Estimated by a model fitted to DFT

## wurtzite AlN, Ge_Al substitutional defect as a nearest neighbour of one C atom in an interstitial position
surrogate HSE06 results
remark: shallow levels aren't counted
transition level above valence band (0/-1): 3.27 eV

## wurtzite GaN, W on Ga's site next to Zr on Ga's site
ML-predicted HSE06 results
remark: shallow levels aren't counted
position of the +4/+3 level above the VBM: 0.72 eV

## 4H-CSi [#186], vanadium atom occupying a silicon lattice site adjacent to an iron interstitial
surrogate DFT-HSE06 results
remark: shallow levels aren't counted
trap level E_t − E_v (1+/0): 1.54 eV

## m-HfO2, Fe on the Hf site next to N in place of one O atom
estimated HSE06 results
remark: shallow levels aren't counted
-2/-3 level relative to the VBM: 3.87 eV